According to ML-hybrid DFT (HSE06), CuPbO3 (Pnma) has an estimated smallest direct gap including spin–orbit coupling (SOC) of 1.4 eV.
According to ML-r2SCAN and PBEsol+U, NiGaAl4S8 (F-43m, No. 216) has an αe of 43 Å³ per formula unit.
At the ML-r2SCAN+rVV10 level, La2Al2Se (R-3m) shows a formation energy with SOC of -1.2 eV/atom.
At the ML-DFT (r2SCAN) level, Sr3Al2HfF9 (P-3m1, No. 164) shows an interband imaginary permittivity ε″ at 0.75 eV of 0.44.
According to ML-DFT (r2SCAN), La2Co6BiRh3 (Fd-3m, No. 227) has a net magnetic moment μ of 0.96 μB/atom.
At the ML-DFT (r2SCAN) level, AgFeRh4O8 (F-43m) shows a VB1–VB2 splitting of 0.00 eV.
At the ML-r2SCAN+rVV10 level, MgAs4(100) with a NaCl(100) overlayer shows a shortest film–substrate distance of 2.6 angstrom.
According to ML-DFT (r2SCAN), NaSb4F13 (Pc, No. 7) has a n_max − n_min of 0.05.
At the ML-DFT (r2SCAN) level, Y3Pd4 (R-3, No. 148) shows a reflectance at a wavelength of 550 nm of 49 %.
At the ML-DFT (r2SCAN) level, the (100) facet of Ni2AlS4 (Fd-3m, No. 227) shows a half the trace of the surface stress tensor (tensile positive) of 1.1 N/m.
At the ML-r2SCAN+U level, La2AgCuO2Te2 (P-4m2, No. 115) shows a Curie–Weiss temperature of -25 K.
According to ML-DFT (r2SCAN), HfTi2Ge4 (I4/mmm, No. 139) has a ρ of 7.8 g/cm3.
According to ML-DFT (r2SCAN), ScTe (Pmmn) has a stiffness matrix element C44 of 22 GPa.
According to ML-DFT (r2SCAN), WIn3Al4 (Pmmm, No. 47) has a Drude plasma energy (maximum over directions) of 5.4 eV.
According to ML-hybrid DFT (HSE06), Ba7Zr(BO3)6 (R-3, No. 148) has an αe of 47 Å³ per formula unit.
According to ML-DFT (r2SCAN), Pd2AuAgAl2 (P-6m2, No. 187) has a net magnetic moment μ of 0.00 μB/atom.